# Estimates from a network trained on simulations

We ran ML-r²SCAN on a Ni5Cu5Zn2(110) slab in C2/m and found that its vacuum work function is 4.5 eV. We ran ML-r2SCAN+rVV10 with HSE06 band edges on H at an interstitial site in Lu3GaAs4 in P-43m (remark: further charges may be stable) and found that its trap level Et − Ev (0/1+) is 0.6 eV. We ran an ML model of a dielectric-dependent hybrid + spin-orbit coupling on the BaZrO3/SrTi0.75Hf0.25O3 heterojunction, strained to PbZrO3 (001) (remark: this method failed a lab check) and found that its conduction band offset Ec(SrHf0.25Ti0.75O3) − Ec(BaZrO3) is -1.3 eV. When the (10-3) surface of Mg10Hg2Se3S9 in P21/m is calculated with ML-r2SCAN+rVV10, the specific surface energy is 0.6 J/m². When the Ga0.5In0.5As/Hg0.4375Cd0.0625Mg0.5S0.8125Se0.125Te0.0625 heterojunction, strained to InP (001) is calculated with ML-HSE06 + spin-orbit coupling (remark: this method failed a lab check), the valence band offset Ev(In0.5Ga0.5As) − Ev(Hg0.4375Cd0.0625Mg0.5S0.8125Se0.125Te0.0625) is 1.0 eV. We ran ML-r2SCAN+rVV10 with HSE06 band edges on Fm-3m TiN(100) on F-43m GaSb(110) (remark: this method failed a lab check) and found that its electron injection barrier is 0.7 eV. When a dilute O substitutional in carbon (C) in P63/mmc is calculated with ML-r2SCAN+rVV10, the solution energy referenced to the solute's elemental chemical potential is 3.2 eV. We ran ML-r2SCAN+rVV10 on Mg2BaSnTe4 in P2/m and found that its me* is 0.3 m_e. When scandium fluoride (ScF3) in P2221 is calculated with ML-r²SCAN, the electronic part of the relative permittivity (εel) is 2.4. When a CoSi3(21-30) slab in P-3m1 is calculated with ML-r²SCAN, the vacuum work function is 4.9 eV. When a stack of two RbHf monolayers is calculated with ML-r2SCAN+rVV10 (remark: this method failed a lab check), the interfacial work of separation is 0.31 J/m². We ran ML-r2SCAN+rVV10 with HSE06 band edges on cubic SiGe(110)/tetragonal BiOCl(001) and found that its valence band offset Ev(SiGe) − Ev(BiOCl) is 3.2 eV. When a Sc4Ga2N(041) slab in Pbam is calculated with ML-r²SCAN, the vacuum work function is 3.4 eV. When amorphous Hf0.1Zr0.9O2 in contact with monolayer WSe2 is calculated with ML-r2SCAN with hybrid band edges (remark: a learned potential made the glass; this method failed a lab check), the conduction band offset (barrier for electrons) is 1.1 eV. When paired F-on-O and O-on-F antisites in PrOF in P4/nmm (charge: 0) is calculated with ML-r²SCAN, the total energy change on exchanging the positions of two nearby atoms is 0.6 eV. When hexagonal Ta5N6(10-12) on an Er2GeTe4(0001) (R-3m) substrate is calculated with ML-r2SCAN+rVV10 (remark: this method failed a lab check), the separation work is 1.2 J/m². We ran ML-r²SCAN on NdCu2Au10 in Fmmm and found that its heat of formation is -0.2 eV/atom. When Ba7Bi18Pd2PtAu7 in P1 is calculated with ML-r2SCAN+rVV10, the free-carrier plasma frequency is 2.4 eV. We ran ML-r2SCAN+rVV10 with HSE06 band edges on I-42m Cu2CdSnTe4(001) on P63/mmc InGaO3(0001) and found that its valence band offset Ev(Cu2CdSnTe4) − Ev(InGaO3) is 3.3 eV. When Ti2NbMo in R-3m is calculated with ML-r2SCAN+D4, the heat of formation is 0.0 eV/atom. We ran ML-r2SCAN+rVV10 with HSE06 band edges on monolayer Sb2Te3 supported on Ag(100) (remark: this method failed a lab check) and found that its electron injection barrier is -0.3 eV. We ran ML-r2SCAN+rVV10 on I4/mmm MoSi2(001) on R-3m LaCuO2(01-12) (remark: this method failed a lab check) and found that its separation work is 1.6 J/m². We ran ML-r²SCAN on the dilute limit of Ti doping in lanthanum (La) in P63/mmc and found that its solution energy referenced to the solute's elemental chemical potential is 0.8 eV. When BaCa2MgMn2P4 in Cm is calculated with ML-r2SCAN+rVV10, the heat of formation is -1.1 eV/atom. We ran ML-r²SCAN on the dilute limit of Si doping in iridium (Ir) in Fm-3m and found that its solution energy referenced to the solute's elemental chemical potential is -0.4 eV. We ran ML-r2SCAN with HSE06's shift on melt-quenched amorphous HfO2-TeO2-SiO2 (molar ratio 67:24:9) (remark: a learned potential made the glass; this method failed a lab check) and found that its predicted Eg (Tauc) is 4.2 eV. When the NaNbO3/Ca0.5Ba0.5ZrO3 heterojunction, strained to K0.5Na0.5TaO3 (001) is calculated with an ML model of a dielectric-dependent hybrid + spin-orbit coupling (remark: this method failed a lab check), the valence band offset Ev(NaNbO3) − Ev(Ba0.5Ca0.5ZrO3) is 0.4 eV. When monolayer SnS supported on Sb(0001) is calculated with ML-r2SCAN+rVV10, the unrelaxed W_sep is 0.3 J/m². When ordered Hf0.75Ti0.25Cr2 in P3m1 is calculated with ML-r²SCAN, the free-carrier plasma frequency is 2.5 eV. When a Ti2SnO4(101) slab in P21 is calculated with ML-r2SCAN+U, the valence band maximum below the vacuum level is 4.6 eV. When La2BeScS5 in Cmce is calculated with ML-r²SCAN, the free-carrier plasma frequency is 2.1 eV. We ran ML-r2SCAN with HSE06's shift on amorphous Ge24Sb28S33Se15 (remark: a learned potential made the glass; this method failed a lab check) and found that its predicted Eg (Tauc) is 0.9 eV.